1. Gd3SbSe3 (C2/m), at 300 K: ML-r2SCAN isotopically pure lattice thermal conductivity 2.20 W/(m K)
2. KV4In2GaO13 (Cm), at 300 K: ML-r2SCAN isotopically pure lattice thermal conductivity 1.75 W/(m K)
3. Zn7HgNa28P14 (#148), temperature: 300: ML-r2SCAN mean lattice thermal conductivity with one isotope of each element at 300 K by the Boltzmann equation in r2SCAN 0.89 W/(m K)
4. molybdenum trioxide (#33), T = 300 K: ML-r2SCAN isotopically pure lattice thermal conductivity 4.7 W/(m K)
5. NSe (#166), temperature: 300: ML-r2SCAN+rVV10 mean lattice thermal conductivity with one isotope of each element at 300 K by the Boltzmann equation in r2SCAN 1.89 W/(m K)
6. SnTaCs6P5 (#90): ML-r2SCAN+rVV10 mean lattice thermal conductivity with one isotope of each element at 300 K by the Boltzmann equation in r2SCAN 0.39 W/(m K)
7. AlMgSbSe (#160), temperature: 300: ML-r2SCAN+rVV10 mean lattice thermal conductivity with one isotope of each element at 300 K by the Boltzmann equation in r2SCAN 18.1 W/(m K)
8. CdTl4TiSr2K2Se8 (#2), temperature: 300: ML-r2SCAN mean lattice thermal conductivity with one isotope of each element at 300 K by the Boltzmann equation in r2SCAN 0.292 W/(m K)
9. HfCuCsTe3 (#63), T = 300 K: ML-r2SCAN isotopically pure lattice thermal conductivity 1.22 W/(m K)
10. BeZrF6 (Pnma), at 300 K: ML-r2SCAN isotopically pure lattice thermal conductivity 2.80 W/(m K)
11. ScAuSrTe3 (#11), temperature: 300: ML-r2SCAN mean lattice thermal conductivity with one isotope of each element at 300 K by the Boltzmann equation in r2SCAN 0.87 W/(m K)
12. C2H3N (Cmc21), at 300 K: ML-r2SCAN+rVV10 isotopically pure lattice thermal conductivity 3.3 W/(m K)
13. ZnLi2GeSe4 (#82), temperature: 300: ML-r2SCAN mean lattice thermal conductivity with one isotope of each element at 300 K by the Boltzmann equation in r2SCAN 6.9 W/(m K)
14. Ca3NaGe2N5 (#1), temperature: 300: ML-r2SCAN mean lattice thermal conductivity with one isotope of each element at 300 K by the Boltzmann equation in r2SCAN 2.46 W/(m K)
15. Ti4MgBa3N8 (#12): ML-r2SCAN+rVV10 mean lattice thermal conductivity with one isotope of each element at 300 K by the Boltzmann equation in r2SCAN 4.4 W/(m K)
16. TiBaN2 (#146): ML-r2SCAN mean lattice thermal conductivity with one isotope of each element at 300 K by the Boltzmann equation in r2SCAN 4.3 W/(m K)
17. Zn2TeS (#160), T = 300 K: ML-r2SCAN+rVV10 isotopically pure lattice thermal conductivity 11.3 W/(m K)
18. spinel magnesium indium sulfide, temperature: 300: ML-r2SCAN mean lattice thermal conductivity with one isotope of each element at 300 K by the Boltzmann equation in r2SCAN 6.6 W/(m K)
19. BaAl2S4 (Fdd2): ML-r2SCAN+rVV10 mean lattice thermal conductivity with one isotope of each element at 300 K by the Boltzmann equation in r2SCAN 2.09 W/(m K)
20. Be6GeO8 (#111), T = 300 K: ML-r2SCAN isotopically pure lattice thermal conductivity 78 W/(m K)
21. MoTe2O7 (#14): ML-r2SCAN mean lattice thermal conductivity with one isotope of each element at 300 K by the Boltzmann equation in r2SCAN 1.38 W/(m K)
22. Fe2In2S7 (#58), temperature: 300: ML-r2SCAN+rVV10 mean lattice thermal conductivity with one isotope of each element at 300 K by the Boltzmann equation in r2SCAN 3.4 W/(m K)
23. AlInCu2O3S (#9): ML-r2SCAN mean lattice thermal conductivity with one isotope of each element at 300 K by the Boltzmann equation in r2SCAN 3.5 W/(m K)
24. Mn3Ta5ThBa5N15 (#15): ML-r2SCAN mean lattice thermal conductivity with one isotope of each element at 300 K by the Boltzmann equation in r2SCAN 2.43 W/(m K)